Rough figures, taken from calculations and perturbed at random

## monoclinic HfO2 in P21/c, F on O's site next to Lu on Hf's site
approximate HSE06 results
binding energy E$_{b}$ (isolated defects minus complex) for Fermi level at the host's own trapped hole's level: -0.25 eV

## quartz (silica) in P3$_{2}$21, sodium at an interstitial site adjacent to carbon at the silicon position
approximate HSE06 results
remark: the host may rearrange around C_Si–Na_i(-2); some electrons of C_Si–Na_i(-2) may be the host's own; C_Si–Na_i can rearrange into a lower defect; the host may rearrange around Na_i(-1)
binding energy E$_{b}$ (isolated defects minus complex) for $\mathrm{C_{Si}}$ (q = 0) + $\mathrm{Na_{i}}$ (q = -1) + e⁻ -> ($\mathrm{C_{Si}}$–$\mathrm{Na_{i}}$) (q = -2): 2.5 eV